Learned estimates of DFT results for real and hypothetical materials (not simulated directly)

| compound | space group | system | method | remark | (0/-) CTL above the VBM [eV] |
|---|---|---|---|---|---|
| Sr9Mg3Ga7N15 | P4/mmm | nitrogen-on-gallium antisite defect | ML-DD-RSH-CAM | further charges may be stable | 2.10 |